1. glassy Ge₁₆.₂Nb₈.₉Si₆.₇O₆₈.₂: ML-r²SCAN+rVV10 (remark: a learned potential made the glass) formation energy -2.30 eV/atom
2. benitoite-type BaTiSi₃O₉(0001) deposited on monoclinic HfSe₃(001): ML-r²SCAN+rVV10 with HSE06 band edges valence offset (film less substrate) -2.31 eV
3. Mg₄SnW₂O₁₂ (101̄0) surface (No. 148): ML-r²SCAN ionization potential 6.69 eV
4. BaCa₂P₂ (No. 164): ML-r²SCAN mean lattice thermal conductivity with one isotope of each element at 300 K by the Boltzmann equation in r2SCAN 4.1 W/(m K)